Estimated by a model fitted to DFT

Compound, Method, Work of separation [J/m²]
Cmcm CaPtO3(001) on Fm-3m RbCl(100), estimated r2SCAN+rVV10, 0.71